Estimated by a model fitted to DFT

monoclinic hafnium dioxide (P2$_{1}$/c, #14), F$_{i}$–P$_{O}$ pair; ML-HSE06 (remark: shallow levels aren't counted); transition level above valence band (0/-2) 3.22 eV
Si (elemental silicon), gold interstitial migration, q = 0; surrogate r²SCAN; migration barrier 0.31 eV
3C-carborundum, Mg$_{Si}$–Be$_{Si}$ pair; estimated HSE06; binding energy (positive if they attract) (Be_Si(-1) + Mg_Si(-2) → Be_Si–Mg_Si(-3)) -0.57 eV
α-aluminium oxide (R$\bar{3}$c, #167), Ni$_{i}$–N$_{O}$ pair; ML-HSE06; binding energy (positive if they attract) (N_O(+3) + Ni_i(+2) → N_O–Ni_i(+5)) -1.61 eV